Machine-learning estimates, not calculations

ML-estimated r2SCAN+rVV10 gives the Ni3Si(110)/ZrN(100) interface a W_sep of 3.27 J m-2.